K2BeFeH14Os2 (P-1) | ML-r²SCAN and r²SCAN+rVV10 | ion-clamped dielectric constant 3.66
Ca3Cu3(PO4)4 (C2/c) | ML-HSE06 hybrid DFT | ion-clamped dielectric constant 2.93
Sr4Si2Ir2Se3O9 (Fmmm) | ML-HSE06 hybrid DFT | ion-clamped dielectric constant 4.94
yttrium nitride (YN) (P6_3mc) | ML-HSE06 hybrid DFT | ion-clamped dielectric constant 5.34
LiCaSb (Pnma) | ML-HSE06, on the structure from HSEsol | high-frequency dielectric constant (HSE06) 8.8
Ca2Si3S8 (C2/m) | ML-r2SCAN meta-GGA | r2SCAN electronic dielectric constant 5.10
AgAlGe3S8 (P-1) | ML-HSE06 hybrid DFT | ion-clamped dielectric constant 4.96
SmBiAs2O8 (I-4m2) | ML-r2SCAN meta-GGA | ion-clamped dielectric constant 3.92
LiDyO2 (P21/c) | ML-r2SCAN meta-GGA | ion-clamped dielectric constant 3.54
sodium magnesium vanadium oxide (NaMgVO4) (I23) | ML-HSE06 hybrid DFT | ion-clamped dielectric constant 2.95
NdFe6B4P3O24 (R3) | ML-r²SCAN+U and HSE06 | ion-clamped dielectric constant 3.71
barium hafnium tin oxide (BaHfSnO5) (C2/c) | ML-r2SCAN meta-GGA | ion-clamped dielectric constant 3.77
Hf2TiIr3Bi2Sb (I-4m2) | ML-HSE06, on the structure from r²SCAN+D4 | high-frequency dielectric constant (HSE06) 16.4
CsGaSe2 (I4/mcm) | ML-r²SCAN and r²SCAN+rVV10 | ion-clamped dielectric constant 4.69
Cu2HgSiTe2S2 (C2) | ML-r2SCAN meta-GGA | ion-clamped dielectric constant 11.0
Bi2O2Se (I4/mmm) | ML-HSE06 hybrid DFT | ion-clamped dielectric constant 9.9